Estimates for ideal, clean interfaces

| Crystal | Theory | Remark | Interfacial work of separation [J/m^2] |
|---|---|---|---|
| L12 VRh3(100)/cubic ZrN(100) | estimated r²SCAN+rVV10 | - | 3.3 |
| cubic La(100)/α-W(110) | estimated r²SCAN+rVV10 | - | 3 |
| I4/m Ti4O5(100) on P63mc CdS(10-10) | estimated r²SCAN+rVV10 | this method failed a lab check: work of separation | 1.6 |
| Pnma Pt3Ge2(100) on Im-3m Mo(110) | estimated r²SCAN+rVV10 | - | 4.1 |
| Ni(111)–Mo2N(101) interface | estimated r²SCAN+rVV10 | this method has passed no lab check, and failed one on pairs that react | 3.7 |
| Sc(0001) on Mo2B(101) (CuAl2 structure) | estimated r²SCAN+rVV10 | this method has passed no lab check, and failed one on pairs that react | 4.2 |
| orthorhombic RuB2(110)/MAX-phase Ti2GaN(0001) | estimated r²SCAN+rVV10 | - | 5.9 |
| R-3m MoB2(01-12) on Fm-3m ScSb(100) | estimated r²SCAN+rVV10 | - | 2.1 |
| Zn(0001)–graphite-type C(0001) interface | estimated r²SCAN+rVV10 | this method failed its lab check | 0.3 |
| P-43m Cu3NbSe4(110) on I-42d CuInS2(110) | estimated r²SCAN+rVV10 | - | 0.7 |
| tetragonal Mo3B2(100)/zircon-type HfSiO4(100) | estimated r²SCAN+rVV10 | this method failed a lab check: work of separation | 1.9 |
| rhombohedral Ti8C5(01-12)/tetragonal GeO2(100) | estimated r²SCAN+rVV10 | this method failed a lab check: work of separation | 2.7 |
| trigonal Ta2C(0001)/cubic LaZn(110) | estimated r²SCAN+rVV10 | - | 3.1 |
| cubic Pd16S7(110)/tetragonal Ta3B2(110) | estimated r²SCAN+rVV10 | - | 4.3 |
| Cu3Au-type VIr3(111)/cubic Ti2C(111) | estimated r²SCAN+rVV10 | - | 5.9 |
| NaCl-type NdS(100)/cubic Ar(100) | estimated r²SCAN+rVV10 | this method failed a lab check: work of separation | 0.2 |
| hexagonal MgB2(0001)/cubic LiZn(111) | estimated r²SCAN+rVV10 | - | 3 |
| Fd-3m LiGa(111) on I4/mmm WSi2(110) | estimated r²SCAN+rVV10 | - | 1.9 |
| R-3 Mo3Te4(10-11) on Pbcn W2C(111) | estimated r²SCAN+rVV10 | - | 2.2 |
| rhombohedral LiTaO3(11-20)/hexagonal Si3N4(11-20) | estimated r²SCAN+rVV10 | - | 2.2 |
| Hf(0001)–Si-terminated Mo5Si3(110) interface | estimated r²SCAN+rVV10 | this method has passed no lab check, and failed one on pairs that react | 3.7 |
| D88 Ti5Si3(10-10)/orthorhombic CuSe2(010) | estimated r²SCAN+rVV10 | - | 3.4 |
| rhombohedral Bi(0001)/rhombohedral KNdS2(10-11) | estimated r²SCAN+rVV10 | this method failed a lab check: work of separation | 0.3 |
| cubic LaPd3(111)/cubic LaMg2(111) | estimated r²SCAN+rVV10 | - | 2.6 |
| rhombohedral PdCoO2(01-15)/rutile-type IrO2(101) | estimated r²SCAN+rVV10 | - | 2.1 |
| cubic HfRu(110)/orthorhombic RuSb2(010) | estimated r²SCAN+rVV10 | this method failed a lab check: work of separation | 2.5 |
| A15 Nb3Au(110)/cubic CuCl(110) | estimated r²SCAN+rVV10 | this method failed a lab check: work of separation | 2.7 |
| rhombohedral RbPrSe2(10-14)/cubic Cu3NbS4(110) | estimated r²SCAN+rVV10 | - | 0.7 |
| hexagonal CuScO2(11-20)/cubic MgSe(100) | estimated r²SCAN+rVV10 | - | 1 |
| rhombohedral RhF3(01-12)/tetragonal SnO2(100) | estimated r²SCAN+rVV10 | - | 1.5 |
| tetragonal Ti4O5(001)/tetragonal SnO2(110) | estimated r²SCAN+rVV10 | this method failed a lab check: work of separation | 2.3 |
| Fd-3m PrMg2(100) on P63/mmc C(0001) | estimated r²SCAN+rVV10 | - | 0.9 |